Surrogate-model predictions

Q: What does surrogate HSE06 give for the N-As pair (N_i–As_O) in baddeleyite (zirconia)?
A: The binding energy ((As_O–N_i)^+8 from As_O^+5 + N_i^+3, energy cost of separating the pair) is -1.11 eV.

Q: What does surrogate HSE06 give for interstitial Cu next to interstitial H in alpha-quartz SiO2 in P3221?
A: The binding energy ((Cu_i–H_i)^+2 from Cu_i^+1 + H_i^+1, energy cost of separating the pair) is -1.08 eV.

Task: estimate the surrogate HSE06 result for the vacancy-C pair (v_O–C_O) in θ-alumina in C2/m.
Answer: binding energy ((C_O–v_O)^+5 from C_O^+3 + v_O^+2, energy cost of separating the pair) -2.24 eV

Q: What does ML-HSE06 give for the Sb-Ag pair (Sb_Si–Ag_Si) in zinc-blende SiGe (chemically ordered alloy)?
A: The binding energy ((Ag_Si–Sb_Si)^-1 from Ag_Si^-2 + Sb_Si^+1, energy cost of separating the pair) is 0.52 eV.

Q: What does ML-estimated HSE06 give for the La-B pair (La_Ga–B_Ga) in wurtzite gallium nitride?
A: The binding energy (neutral pair from neutral constituents, energy cost of separating the pair) is 0.57 eV.

Q: What does ML-estimated HSE06 give for Sn on Ga's site next to interstitial K in beta-Ga2O3 in C2/m?
A: The binding energy (neutral pair from neutral constituents, energy cost of separating the pair) is -0.38 eV.

Q: What does ML-predicted HSE06 give for a vacancy of B next to interstitial Co in h-BN in P63/mmc?
A: The binding energy ((v_B–Co_i)^-2 from v_B^-2 + Co_i^0, energy cost of separating the pair) is 5.48 eV.

Q: What does ML-HSE06 give for B on Si's site next to N on Si's site in 3C-SiC in F-43m?
A: The binding energy (neutral pair from neutral constituents, energy cost of separating the pair) is 2.29 eV.

Q: What does ML-estimated HSE06 give for the Te-La pair (Te_O–La_Mg) in cubic MgO (magnesium oxide) in Fm-3m?
A: The binding energy (neutral pair from neutral constituents, energy cost of separating the pair) is 0.19 eV.

Q: What does surrogate HSE06 give for the Ni-B pair (Ni_i–B_Al) in rhombohedral lanthanum aluminate?
A: The binding energy ((B_Al–Ni_i)^+2 from B_Al^0 + Ni_i^+2, energy cost of separating the pair) is 1.03 eV.

Q: What does ML-estimated HSE06 give for the Sn-F pair (Sn_Ge–F_O) in alpha-quartz germanium dioxide in P3_121?
A: The binding energy ((F_O–Sn_Ge)^-1 from F_O^-1 + Sn_Ge^0, energy cost of separating the pair) is 1.18 eV.

Q: What does ML-HSE06 give for the Y-Ca pair (Y_Zn–Ca_In) in monoclinic InGaZnO4 (IGZO) in P2/m (chemically ordered alloy)?
A: The binding energy ((Ca_In–Y_Zn)^+1 from Ca_In^0 + Y_Zn^+1, energy cost of separating the pair) is 0.12 eV.

Task: estimate the ML-predicted HSE06 result for Ca on La's site next to Cd on La's site in hexagonal La2O3 in P-3m1.
Answer: binding energy ((Ca_La–Cd_La)^0 from Ca_La^0 + Cd_La^0, energy cost of separating the pair) 0.62 eV

Q: What does ML-estimated HSE06 give for the complex formed by a vanadium interstitial defect and S on a lattice site in cubic C (carbon) in Fd-3m?
A: The binding energy (neutral pair from neutral constituents, energy cost of separating the pair) is 3.15 eV.

Q: What does ML-HSE06 give for the Ni-Hf pair (Ni_i–Hf_Ga) in zinc-blende gallium arsenide?
A: The binding energy ((Hf_Ga–Ni_i)^+1 from Hf_Ga^+1 + Ni_i^0, energy cost of separating the pair) is 0.14 eV.

Q: What does ML-predicted HSE06 give for the vacancy-La pair (v_Hf–La_Hf) in polar orthorhombic hafnium oxide in Pca2_1?
A: The binding energy (Fermi level at the host's own trapped hole's level, energy cost of separating the pair) is 0.91 eV.

Task: estimate the surrogate HSE06 result for the Sc-Ga pair (Sc_Hf–Ga_O) in monoclinic HfZrO4 (HZO) in Pc (chemically ordered alloy).
Answer: binding energy ((Ga_O–Sc_Hf)^-2 from Ga_O^-1 + Sc_Hf^-1, energy cost of separating the pair) 0.05 eV

Q: What does surrogate HSE06 give for Ca on Y's site next to interstitial Fe in cubic Y2O3 in Ia-3?
A: The binding energy ((Ca_Y–Fe_i)^-1 from Ca_Y^-1 + Fe_i^0, energy cost of separating the pair) is 0.17 eV.

Q: What does ML-HSE06 give for the P-Cl pair (P_N–Cl_N) in wurtzite aluminum nitride?
A: The binding energy ((Cl_N–P_N)^0 from Cl_N^0 + P_N^0, energy cost of separating the pair) is 0.24 eV.

Task: estimate the estimated HSE06 result for the Mn-P pair (Mn_i–P_Si) in diamond cubic silicon in Fd-3m.
Answer: binding energy (EF at midgap, energy cost of separating the pair) -0.28 eV

Task: estimate the estimated HSE06 result for the K-F pair (K_i–F_i) in germanium-I.
Answer: binding energy ((F_i–K_i)^0 from F_i^-1 + K_i^+1, energy cost of separating the pair) 0.58 eV

Q: What does surrogate HSE06 give for the Zn-Cr pair (Zn_i–Cr_i) in wurtzite zinc oxide?
A: The binding energy (neutral pair from neutral constituents, energy cost of separating the pair) is 0.83 eV.

Task: estimate the ML-HSE06 result for the Lu-B pair (Lu_Si–B_Si) in tetragonal HfSiO4 (hafnium silicate) in I4_1/amd.
Answer: binding energy (EF at the VBM, energy cost of separating the pair) 0.95 eV

Task: estimate the ML-estimated HSE06 result for the Te-Al pair (Te_N–Al_Si) in orthorhombic Si2N2O (disilicon dinitride oxide) in Cmc2_1.
Answer: binding energy ((Al_Si–Te_N)^0 from Al_Si^-1 + Te_N^+1, energy cost of separating the pair) 1.16 eV